Output of a DFT surrogate for real and hypothetical materials

Compound & Space group & Case & Functional & Remark & Formation energy with Fermi level in mid gap [eV] \\
\hline
K2CaZn6PbSe9 & C2/c & Ca on Zn's site, in the growth that favours it most & ML-r2SCAN with HSE06 band edges & further charges may be stable & 0.71 \\